Wherever a method is named below, the value is a machine-learned estimate of what it would give, not a calculation or measurement. Some random noise has been added.

Checked the estimated HSE06 binding energy (separated minus paired, all defects neutral) for the Al interstitial adjacent to S on a host lattice site in silicon and got 2.0 eV.
We consider germanium containing Pt at an interstitial site attached to a vacancy decorated with one B on adjacent substitutional sites, for which the estimated HSE06 interstitial detachment energy (cost of moving the added interstitial far from the cluster, all species neutral) is about 4.4 eV.
What does estimated HSE06 give for the interstitial detachment energy (cost of moving the added interstitial far from the cluster, all species neutral) of the vacancy-centred Sn3V cluster in germanium with Ta at an interstitial site attached? 2.6 eV.
The estimated HSE06 neutral complex binding energy for the nearest-neighbour configuration of F at a site normally held by Ge and an interstitial N atom in SiGe is 3.7 eV.
The pairing energy (isolated neutral defects minus neutral pair, positive if bound) obtained with estimated HSE06 for substitutional In on the Si site and an extra vanadium atom between lattice sites on neighbouring sites in silicon is about 1.6 eV.
Next is the first-neighbour pair formed by an extra Ta atom between lattice sites and a single vacancy in Si (Fd-3m), where estimated HSE06 puts the pairing energy (isolated neutral defects minus neutral pair, positive if bound) at 3.0 eV.
For a system consisting of SiGe, ordered as zinc blende (the real alloy is random) with Fe occupying one Si site sitting right next to substitutional Ga on the Ge site (remark: all defects neutral), the estimated HSE06 binding energy is 0.5 eV.
We consider a single Na atom replacing Ge directly beside a single Hf atom replacing Ge in Ge, for which the estimated HSE06 neutral-state binding energy is 2.23 eV.
The estimated HSE06 prediction for the defect binding energy (pair and separate parts all uncharged, positive means bound) of a defect pair in SiGe with substitutional Sc on the Ge site next to a vacant Si site is 2.9 eV.
The trapping energy (energy released when the neutral cluster binds one more neutral interstitial) that estimated HSE06 assigns to one Al atom in an interstitial position bound to a cluster of four As substituted next to a vacancy in germanium is 3.5 eV.
Here the attachment energy (one extra neutral interstitial joining a neutral cluster, positive if bound) for the complex formed when the Ag interstitial joins the Sn4V cluster in Si is given by estimated HSE06 as 1.6 eV.
What does estimated HSE06 give for the interstitial binding energy (relative to the existing neutral cluster and a distant neutral interstitial, positive if bound) of a single Pt interstitial trapped by the dopant-decorated vacancy As2V in Ge (Fd-3m)? 3.1 eV.
If you need the complex binding energy (sum of the two neutral formation energies minus that of the neutral pair) for a defect pair in Si (Fd-3m) with Ge occupying one Si site next to an interstitial Pd atom, estimated HSE06 gives about 0.0 eV.
